formula  symmetry  system  theory  remark  result
orthorhombic BaTi2O2N2  Pbcn  oxygen vacancy defect  ML-HSE  further charges may be stable  (0/+) donor level above the valence band 2.40 eV
tetragonal Ce2PrGd3Cu6Te6O6  P4mm  -  ML-HSE06, on the structure from r2SCAN  -  optical dielectric constant 7.18
tetragonal Mn2CuIn8  P4/mmm  -  ML-r²SCAN  -  B0 57 GPa
K3AlAs2  Ibam  at 300 K  ML-r²SCAN  -  lattice thermal conductivity without isotope scattering 1.14 W m⁻¹ K⁻¹